Estimates from a network trained on simulations for possibly hypothetical materials (not simulated directly)

According to ML-r2SCAN+rVV10 with HSE06 band edges, the B_{Si} defect in SiSe₂ [P2₁/c] (remark: further charges may be stable) has a trap level E_t − E_v (0/-1) of 1.0 eV. At the ML-DFT (r2SCAN) level, a Zr₃Cu₄Si₂/Si (111) stack, with segregated La shows an interface energy E_int of 0.2 J/m^2. According to ML-DFT (r2SCAN), the (210) surface of intermetallic BaNi₂Pb [Pnma] has a work function φ of 3.1 eV. At the ML-r2SCAN, quasi-harmonic to first order level, Y₂ZnAu₄F₈ (yttrium zinc gold fluoride) [P4̄m2] shows an α_V/3 at room temperature (r2SCAN) of 12 10⁻⁶/K.